- MnSe2 in bilayer form: ML-r2SCAN+rVV10 (remark: this method failed a lab check) work of separation W_sep 0.32 J/m²
- ThFeCl5 in bilayer form: ML-r2SCAN+rVV10 (remark: this method failed a lab check) work of separation W_sep 0.23 J/m²
- Mo2PdSe6 in bilayer form: ML-r2SCAN+rVV10 (remark: this method failed a lab check) work of separation W_sep 0.35 J/m²
- Fe2Te3 in bilayer form: ML-r2SCAN+rVV10 (remark: this method failed a lab check) work of separation W_sep 0.37 J/m²
- bilayer PtOBr: ML-r2SCAN+rVV10 (remark: this method failed a lab check) work of separation W_sep 0.30 J/m²
- bilayer Nb2S: ML-r2SCAN+rVV10 (remark: this method failed a lab check) work of separation W_sep 0.55 J/m²
- bilayer black phosphorus: ML-r2SCAN+rVV10 (remark: this method failed a lab check) work of separation W_sep 0.37 J/m²
- GeSb2Se4 in bilayer form: ML-r2SCAN+rVV10 (remark: this method failed a lab check) work of separation W_sep 0.32 J/m²
- TiSe2 in bilayer form: ML-r2SCAN+rVV10 (remark: this method failed a lab check) work of separation W_sep 0.33 J/m²
- VNi2Te2 in bilayer form: ML-r2SCAN+rVV10 (remark: this method failed a lab check) work of separation W_sep 0.38 J/m²
- bilayer ThNBr: ML-r2SCAN+rVV10 (remark: this method failed a lab check) work of separation W_sep 0.37 J/m²
- ZrCl2 in bilayer form: ML-r2SCAN+rVV10 (remark: this method failed a lab check) work of separation W_sep 0.25 J/m²